Properties predicted by machine learning for known or invented materials (not simulated directly)

According to ML-r²SCAN, the PtSiAs(100) surface [Pbca] has an ionization potential of 5.31 eV.